All results below come from a machine-learned surrogate that estimates what the named method would give; none is a calculation or measurement. Some random noise has been added.

Checked the surrogate HSE06 neutral binding energy (referenced to the two isolated neutral defects, positive if pairing is favoured) for the first-neighbour pair formed by the Cl-on-O substitution and a single Nb atom replacing Ti in SrTiO3 and got 0.4 eV.
The surrogate HSE06 result for the pairwise binding energy of Ru occupying one Ge site and Ba at a site normally held by Si side by side in SiGe, ordered as zinc blende (the real alloy is random) (remark: all defects neutral) is about 2.0 eV.
The surrogate r2SCAN prediction for the segregation energy (final minus initial energy as the dopant leaves the semiconductor interior for the best interface site) of interstitial vanadium at the junction of Mo3Ga (relaxed from COD 4003990) and Si(111) (remark: an idealized interface) is -2.1 eV.
If surrogate r2SCAN is used for the Nb(110)/TiN(110) (rock salt structure) boundary decorated with 2.3e14 Al atoms per square centimetre (remark: not checked against measurements), the resulting interfacial work of separation is about 3.4 J/m2.
Q: What is the surrogate r2SCAN segregation energy (minimum dopant energy over interface sites minus its energy within the semiconductor) for interstitial Ni sitting between the Mo3Ge film and the Si(110) surface (remark: an idealized interface)? A: -2.0 eV.
Q: What is the surrogate r2SCAN minimum segregation energy (interface minus semiconductor interior, at the most favourable site) for an interstitial C atom at the Ge(001) face beneath a layer of ErSi (remark: an idealized interface)? A: -2.89 eV.
What does surrogate r2SCAN+rVV10 give for the separation energy per unit area (after relaxation, impurity kept on the side that minimizes the energy) of the interface between Cu(001) and ZrC(110) (rock salt structure) containing 1.0e15 atoms/cm² of B (remark: this method has passed no lab check, and failed one on pairs that react)? about 2.5 J/m2.
Surrogate HSE06 neutral-pair binding energy for Pt on the Ga sublattice adjacent to an interstitial O atom in GaAs (F-43m): 0.4 eV.
